Estimated by a model fitted to DFT

We ran surrogate r2SCAN+rVV10 on a film of Mg(0001) [P63/mmc] on ScRh3(110) [Pm-3m] and found that its work of separation is 3.29 J/m².

When P42/mnm RuO2(101) on I-42m Cu2WS4(001) is calculated with surrogate r2SCAN+rVV10 (remark: this method failed a lab check: work of separation), the work of separation is 0.34 J/m².

We ran surrogate r2SCAN+rVV10 on a film of VN(100) [Fm-3m] on InP(100) [F-43m] (remark: this method failed a lab check: work of separation) and found that its work of separation is 1.12 J/m².

We ran surrogate r2SCAN+rVV10 on a film of FeAl6(100) [Cmcm] on InAs(110) [F-43m] (remark: this method failed a lab check: work of separation) and found that its work of separation is 1.4 J/m².

We ran surrogate r2SCAN+rVV10 on a film of LaCuOSe(101) [P4/nmm] on RbLaS2(10-14) [R-3m] and found that its work of separation is 0.6 J/m².

We ran surrogate r2SCAN+rVV10 on a film of TaNi3(010) [Pmmn] on YB2(10-11) [P6/mmm] and found that its work of separation is 4.1 J/m².

When a film of PdCoO2(01-12) [R-3m] on Cr3Si(111) [Pm-3n] is calculated with surrogate r2SCAN+rVV10, the work of separation is 3.6 J/m².

We ran surrogate r2SCAN+rVV10 on a film of Pd3Te2(110) [Cmcm] on ZrB2(0001) [P6/mmm] and found that its work of separation is 3.88 J/m².

When a film of SrHfO3(001) [Pnma] on RbTmO2(0001) [R-3m] is calculated with surrogate r2SCAN+rVV10, the work of separation is 0.28 J/m².

We ran surrogate r2SCAN+rVV10 on a film of Nb3Au(110) [Pm-3n] on Na2O(110) [Fm-3m] (remark: this method failed a lab check: work of separation) and found that its work of separation is 2.16 J/m².

We ran surrogate r2SCAN+rVV10 on a film of In(101) [I4/mmm] on YPt3(111) [Pm-3m] and found that its work of separation is 2.49 J/m².

We ran surrogate r2SCAN+rVV10 on Pt3Sn(111) on LaInO3(100) (orthorhombic perovskite structure) (remark: this method failed a lab check: a work of adhesion's change between two substrates) and found that its work of separation is 1.43 J/m².